Rough figures, taken from calculations and perturbed at random.

Estimated electron barrier for Rh(001)/Li2O(111) (approximate r²SCAN+rVV10 with HSE06 band edges): about 4.3 eV.
Next is diffusion of interstitial Zr in β-Ga2O3 (q = +4) (remark: In r2SCAN a form with the displaced host atom further from the guest, or the host further rearranged, lies up to 0.2 eV below the lowest compact form), where approximate r²SCAN puts the migration barrier (along [0 1 0]) at 1.03 eV.
The approximate r²SCAN value of the lowest energy found relative to the nearest pair (charge +2, 3.56 Å apart) for the Sn–O complex (Sn_C–O_C) in diamond (C) is about 2.84 eV.
When the N–C complex (N_Si–C_Si) in Si is treated with approximate HSE06, the transition level above valence band (0/-1) is 0.38 eV.
